Neural-network predictions for materials that may not exist:

compound & symmetry & system & functional & result \\
\hline
Y$_{5}$AgS$_{8}$ & F$\bar{4}$3m, cubic & 300 K & ML-r2SCAN+rVV10 & frequency at which the normalised accumulated lattice thermal conductivity reaches 90% 113 cm⁻¹ \\
W$_{13}$O$_{16}$ & I$\bar{4}$2m, tetragonal & - & ML-r2SCAN+U & Young's modulus 251 GPa \\
Ga$_{2}$N$_{2}$Te & C2/c, monoclinic & - & ML-r2SCAN meta-GGA & effective mass of the electron polaron 0.383 m_0 \\
IrCoBaSi$_{2}$ & I$\bar{4}$m2, tetragonal & - & ML-r2SCAN meta-GGA & Young's modulus 134 GPa \\